Learned estimates of DFT results (not calculations):

With ML-r²SCAN+rVV10, we obtain for AuRhPtBi$_{12}$Ag in P4mm, #99 a plasma frequency of 4.03 eV.